Estimated by a model fitted to DFT

{"formula": "2H-MoS2", "sg": "P63/mmc", "case": "Cl_i-Cu_i pair", "xc": "ML-HSE06", "binding energy (positive if they attract) (Cl_i(0) + Cu_i(0) → Cl_i–Cu_i(0)) [eV]": 0.92}
{"formula": "2H-WSe2", "case": "Zn on W's site next to interstitial Li", "xc": "ML-HSE06", "remark": "shallow levels aren't counted", "transition level for -2/-3 relative to the VBM [eV]": 1.11}
{"formula": "wurtzite BeO", "sg": "P63mc", "case": "Cu on Be's site next to Na on Be's site", "xc": "ML-predicted HSE06", "pair binding energy (Cu_Be(0) + Na_Be(0) → Cu_Be–Na_Be(0)) [eV]": 0.79}
{"formula": "SiC", "sg": "P63mc", "case": "+2 state of vacancy-mediated I_Si (V_Si partner), 4H", "xc": "surrogate r2SCAN", "migration barrier [eV]": 5.88}
{"formula": "wurtzite GaN", "case": "complex of S at a N site and a V_N vacancy", "xc": "estimated HSE06", "remark": "shallow levels aren't counted", "depth of the +2/+1 level below the CBM [eV]": 0.77}
{"formula": "monoclinic ZrO2", "case": "In_Zr-Cr_i complex", "xc": "surrogate HSE06", "binding energy of the complex formed via In_Zr(0) + Cr_i(+3) → In_Zr–Cr_i(+3) [eV]": 0.63}
{"formula": "monoclinic HfO2", "case": "Be on Hf's site next to Sn on Hf's site", "xc": "surrogate HSE06", "binding energy (positive if they attract) (Be_Hf(-2) + Sn_Hf(-2) → Be_Hf–Sn_Hf(-4)) [eV]": -0.16}
{"formula": "rutile SnO2", "sg": "P42/mnm", "case": "gallium replacing an oxygen atom next to a Mn_Sn substitution", "xc": "estimated HSE06", "remark": "shallow levels aren't counted", "+4/+2 charge-state transition energy above the VBM [eV]": 1.38}